Machine-learning estimates, not calculations

Calculations on FeB(001) (Pnma) deposited on Al2O3(01-12) (R-3c) with surrogate r²SCAN+rVV10 (remark: this method failed a lab check: work of separation) yield a work of separation of 1.09 J/m^2.

With surrogate r²SCAN+rVV10, we obtain for SnTe(111) (Fm-3m) deposited on TiO2(100) (P4_2/mnm) a work of separation of 0.41 J/m^2.

With surrogate r²SCAN+rVV10, we obtain for PtSn(10-10) (P6_3/mmc) deposited on Dy(0001) (P6_3/mmc) a work of separation of 2.91 J/m^2.

Calculations on P6/mmm TiB2(0001) on P-3m1 TiS2(0001) with surrogate r²SCAN+rVV10 (remark: this method failed a lab check: work of separation) yield a work of separation of 3.64 J/m^2.

With surrogate r²SCAN+rVV10, we obtain for Fm-3m LiI(110) on P42/ncm AuI(001) a work of separation of 0.16 J/m^2.

With surrogate r²SCAN+rVV10, we obtain for Pb(111) on IrO2(100) (rutile structure) (remark: this method has passed no lab check, and failed one on pairs that react) a work of separation of 1.81 J/m^2.

Calculations on Pm-3m YZn(110) on I-42d MgGeAs2(110) with surrogate r²SCAN+rVV10 (remark: this method failed a lab check: work of separation) yield a work of separation of 1.98 J/m^2.

Calculations on TiSb2(110) (I4/mcm) deposited on As(0001) (R-3m) with surrogate r²SCAN+rVV10 yield a work of separation of 0.79 J/m^2.

With surrogate r²SCAN+rVV10, we obtain for R-3m As(0001) on Pmc21 InGaN2(010) [wurtzite (10-10)] (remark: this method failed a lab check: work of separation) a work of separation of 1.06 J/m^2.

With surrogate r²SCAN+rVV10, we obtain for Fe(110) (Im-3m) deposited on CuInSe2(101) (I-42d) (remark: this method failed a lab check: work of separation) a work of separation of 1.86 J/m^2.

Calculations on BaNiO3(11-20) (P6_3/mmc) deposited on ZnSe(110) (F-43m) with surrogate r²SCAN+rVV10 yield a work of separation of 0.54 J/m^2.

With surrogate r²SCAN+rVV10, we obtain for the OsB2(210) (ruthenium diboride type)/Ga(010) interface (remark: this method has passed no lab check, and failed one on pairs that react) a work of separation of 2.44 J/m^2.